| compound | symmetry | case | theory | remark | result |
|---|---|---|---|---|---|
| Mg2CuFeO3Te | P4/nmm, tetragonal | (001) surface, from the bulk band edges | ML-HSE06 | - | ionization potential 5.44 eV |
| TiNb2Ge2O9 | P4/nnc | - | ML-r2SCAN | - | hole mass 1.86 m_e |
| P63/mmc MoS2(0001) covered by P4/mmm FePt(001) | - | - | ML-r2SCAN+rVV10 | this method failed a lab check | work of separation 1.54 J/m² |
| EuCdSn | P63mc, hexagonal | - | ML-HSE06 | - | estimated band gap 0.00 eV |